Surrogate-model predictions

Calculations on Nb on Hf's site next to Ta on Hf's site in m-HfO2 with ML-estimated HSE06 yield a neutral-state association energy of 0.37 eV. With ML-predicted HSE06, we obtain for P on the O sublattice directly beside N at an interstitial site in monoclinic Ga2O3 a complex binding energy with E_F at the host's own trapped hole's level of -1.37 eV. With ML-HSE06, we obtain for a nearest-neighbor pair of nitrogen in place of one sulfur atom and a lanthanum atom occupying a molybdenum site in bulk 2H-MoS2 an energy gain upon La_Mo(-1) + N_S(-1) → La_Mo–N_S(-2) of -0.03 eV. With surrogate HSE06, we obtain for N at an interstitial site adjacent to Br on the O sublattice in anatase TiO2 a reaction energy gain for Br_O(+1) + N_i(+2) → Br_O–N_i(+3) of -0.34 eV. Calculations on substitutional molybdenum on the tungsten sublattice paired with niobium at a tungsten site in 2H-WSe2 with ML-estimated HSE06 yield a binding energy with pair and constituents neutral of -0.17 eV. With estimated HSE06, we obtain for a complex of a missing Si atom and an extra, interstitial Cu atom in Si-I a binding energy when E_F lies at the conduction band's bottom of 1.92 eV. Calculations on Fe on B's site next to Ti on B's site in cubic BN with estimated HSE06 yield a binding energy (positive if they attract) (Fermi level at the conduction band's bottom) of 0.65 eV. Calculations on the Sr_Zr-W_Zr complex in monoclinic ZrO2 with surrogate HSE06 yield a charge-neutral pair binding energy of 4.99 eV. With surrogate HSE06, we obtain for Cl at an O site paired with an extra, interstitial N atom in Cu2O (Pn-3m) a complex binding energy with E_F at the conduction band's bottom of -0.4 eV. Calculations on the first-neighbour pair formed by a single Si vacancy and a single Cu interstitial in α-quartz SiO2 with ML-estimated HSE06 yield a binding energy associated with v_Si(-2) + Cu_i(+1) → v_Si–Cu_i(-1) of 5.23 eV. Calculations on a nearest-neighbor pair of C in place of one O atom and Al replacing a Ge atom in hexagonal GeO2 with ML-estimated HSE06 yield a binding energy of the complex formed via Al_Ge(0) + C_O(+2) → Al_Ge–C_O(+2) of 2.66 eV. With ML-predicted HSE06, we obtain for a F_i interstitial next to an extra, interstitial iron atom in C (Fd-3m) a binding energy for E_F pinned at the valence band's top of 3.05 eV. With surrogate HSE06, we obtain for a Ti_Hf substitution paired with Zn replacing a Si atom in HfSiO4 (I41/amd) a complex binding energy for total charge -3 of -0.52 eV. Calculations on the Ga_Si-Be_i pair in β-Si3N4 with ML-HSE06 yield a binding energy (positive if they attract) (Ga_Si(-1) + Be_i(0) → Ga_Si–Be_i(-1)) of 0.28 eV. Calculations on B substituting for Zn next to Sr on the Zn site in crystalline InGaZnO4, with Ga and Zn ordered in rows with ML-predicted HSE06 yield a pair binding energy at total charge +2 of 0.38 eV. Calculations on a Cl atom occupying a Te site paired with substitutional Ni on the Cd sublattice in zinc-blende CdTe (F-43m) with estimated HSE06 yield a binding energy of the pair in charge state +1 of 0.08 eV. With estimated HSE06, we obtain for P occupying one Ge site in the first coordination shell of an extra N atom between lattice sites in SiGe, ordered as zinc blende (the real alloy is random) a fixed-charge binding energy (q = 0) of 0.89 eV. Calculations on Na on Hf's site next to interstitial F in HfZrO4 (Pc) (an ordered alloy) with estimated HSE06 yield a neutral complex dissociation energy of 1.7 eV. Calculations on interstitial F immediately neighbouring the Zn vacancy in wurtzite ZnO with ML-predicted HSE06 yield a binding energy of the pair in charge state +1 of 2.07 eV. With ML-predicted HSE06, we obtain for N at a site normally held by O immediately neighbouring an interstitial Fe atom in cubic Sc2O3 (Ia-3) a binding energy of the pair in charge state -1 of 0.34 eV. With estimated HSE06, we obtain for the Fe_Al-Mg_Al complex in alpha-Al2O3 (R-3c) a Fermi-level-dependent binding energy at mid-gap of 0.11 eV. With ML-estimated HSE06, we obtain for a complex of arsenic replacing a gallium atom and a vacancy on the gallium site in zinc-blende GaAs a binding energy of the pair in charge state -2 of 0.97 eV. With estimated HSE06, we obtain for Ti on the La sublattice paired with Ti at a site normally held by La at nearest-neighbour distance in hexagonal La2O3 a fixed-charge binding energy for Ti_La(+1) + Ti_La(+1) → Ti_La–Ti_La(+2) of 0.3 eV. Calculations on titanium at a zinc site beside substitutional scandium on the zinc sublattice in zinc-blende ZnSe with ML-predicted HSE06 yield a binding energy (positive if they attract) (Sc_Zn(+1) + Ti_Zn(+1) → Sc_Zn–Ti_Zn(+2)) of -0.23 eV.